Q: What does ML-RPBE give for a (010)-oriented surface of SrMg₇Ag₅ (Imm2)?
A: The DFT-RPBE adsorption energy E_ads of O is -1.86 eV.

Task: estimate the ML model of the study of adsorption in HSE06 (starting from r²SCAN+rVV10's structures) result for a (110)-oriented surface of CaBi₂SnN₄ (Pmn2₁).
Answer: HSE06-calculated sulfur adsorption energy ΔE_S -0.50 eV

Task: estimate the ML-r2SCAN result for the (110) surface of La2Al9Si6Ni4B (I-42d).
Answer: r²SCAN adsorption energy of H -0.67 eV

Task: estimate the ML-r2SCAN result for a (001)-oriented surface of TlGaSi₂O₆ (I4₁/a).
Answer: *HCOO adsorption energy ΔE from r2SCAN 0.02 eV

Q: What does ML-RPBE give for a (001)-oriented surface of V₂Mo (I4/mmm)?
A: The DFT-RPBE adsorption energy E_ads of S is -3.34 eV.

Q: What does an ML model of the study of adsorption in HSE06 (starting from r²SCAN's structures) give for a (101)-oriented surface of CaMgMoSn (Pnma)?
A: The H₂O adsorption energy (HSE06) is -0.85 eV.

Task: estimate the ML-r2SCAN result for a (001)-oriented surface of YScAs (P4/nmm).
Answer: r²SCAN adsorption energy of O -2.28 eV

Q: What does ML-RPBE give for a (100)-oriented surface of YSb₃S₆ (P1)?
A: The ΔE_H₂O* (RPBE) is -0.41 eV.

Q: What does an ML model of the study of adsorption in HSE06+D4 (starting from r²SCAN's structures) give for a (11-20)-oriented surface of ordered Ni₃Al₃.₅Ga₃.₅ (R3m)?
A: The E_ads of OH (HSE06+D4) is -1.26 eV.

Q: What does an ML model of the study of adsorption in HSE06 (starting from r²SCAN's structures) give for a (11-20)-oriented surface of Hf₃In₄C₆ (R3m)?
A: The CO adsorption energy (HSE06) is -1.70 eV.

Task: estimate the ML model of the study of adsorption in HSE06 (starting from r²SCAN's structures) result for the (001) surface of Cu5Pd3Te (P4/nmm).
Answer: OH adsorption energy (HSE06) 1.58 eV

Q: What does ML-RPBE give for the (101) surface of RuSe (Pnma)?
A: The DFT-RPBE adsorption energy E_ads of H is -0.30 eV.

Task: estimate the ML model of the study of adsorption in HSE06+D4 (starting from r²SCAN's structures) result for a (11-23)-oriented surface of Al₂RuZn (R3m).
Answer: energy change on hydrogen adsorption using the HSE06 hybrid functional with Grimme's D4 dispersion -0.57 eV

Q: What does ML-RPBE give for a (11-20)-oriented surface of YScSe₃ (R3m)?
A: The DFT-RPBE adsorption energy E_ads of N is 1.08 eV.

Task: estimate the ML-BEEF-vdW, on RPBE's structures result for a (001)-oriented surface of MoRh (Pmma).
Answer: BEEF-vdW nitrogen adsorption energy E_ads -1.02 eV

Q: What does an ML model of the study of adsorption in HSE06+D4 (starting from r²SCAN's structures) give for a (10-10)-oriented surface of Sc₃TiSi₄ (P31m)?
A: The energy change on oxygen adsorption using the HSE06 hybrid functional with Grimme's D4 dispersion is -2.34 eV.

Q: What does ML-BEEF-vdW, on RPBE's structures give for a (10-11)-oriented surface of TbGe₆Si₄ (P-6m2)?
A: The BEEF-vdW hydrogen adsorption energy E_ads is -0.46 eV.

Q: What does an ML model of the study of adsorption in HSE06 (starting from r²SCAN's structures) give for a (010)-oriented surface of Sc₂AuS (Cmcm)?
A: The HSE06-calculated oxygen adsorption energy ΔE_O is -0.65 eV.

Q: What does an ML model of the study of adsorption in HSE06 (starting from r²SCAN's structures) give for a (001)-oriented surface of LaSiTc₃Pd₈Au₂ (P2₁/m)?
A: The OH adsorption energy (HSE06) is -0.27 eV.

Q: What does ML-r2SCAN give for a (10-10)-oriented surface of Mn₃Ga (P6₃/mmc)?
A: The r²SCAN adsorption energy of F is -1.04 eV.

Q: What does ML-RPBE give for a (110)-oriented surface of OAu₅ (I4/m)?
A: The DFT-RPBE adsorption energy E_ads of C is 3.74 eV.

Task: estimate the ML-RPBE result for a (0001)-oriented surface of LiVTiTaC₂S₂ (R3m).
Answer: DFT-RPBE adsorption energy E_ads of O 1.01 eV

Task: estimate the ML model of the study of adsorption in HSE06+D4 (starting from r²SCAN+rVV10's structures) result for the (001) surface of AgIn3N2Se2 (P-4m2).
Answer: energy change on oxygen adsorption using the HSE06 hybrid functional with Grimme's D4 dispersion 2.55 eV

Task: estimate the ML model of the study of adsorption in HSE06 (starting from r²SCAN's structures) result for the (100) surface of TaW6S8 (P1).
Answer: H₂O adsorption energy (HSE06) -0.87 eV

Q: What does ML-RPBE give for the (100) surface of Zn9Pb2BiAs6 (C2)?
A: The DFT-RPBE adsorption energy E_ads of H is 0.03 eV.

Task: estimate the ML-RPBE result for the (010) surface of SrNiIn (Pm).
Answer: DFT-RPBE adsorption energy E_ads of H -0.57 eV

Q: What does an ML model of the study of adsorption in HSE06 (starting from r²SCAN's structures) give for the (20-1) surface of Nb2V3C4 (C2/m)?
A: The H₂O adsorption energy (HSE06) is -0.68 eV.

Q: What does ML-RPBE give for a (130)-oriented surface of Ta₃CdN (Cmcm)?
A: The ΔE_OH* (RPBE) is -1.40 eV.

Q: What does an ML model of the study of adsorption in HSE06 (starting from r²SCAN's structures) give for a (110)-oriented surface of Al₆As₄Pb₃S₁₈ (Pmn2₁)?
A: The OH adsorption energy (HSE06) is 0.33 eV.

Task: estimate the ML-RPBE result for a (01-18)-oriented surface of Ti₅Ge₂C₃ (R-3m).
Answer: DFT-RPBE adsorption energy E_ads of H -0.17 eV

Q: What does ML-r2SCAN give for a (001)-oriented surface of CdSnSiO₅ (P2₁/m)?
A: The *H₂O adsorption energy ΔE from r2SCAN is -1.12 eV.

Task: estimate the ML-RPBE result for a (010)-oriented surface of ruthenium diarsenide (RuAs₂) (Pnnm).
Answer: DFT-RPBE adsorption energy E_ads of O 1.02 eV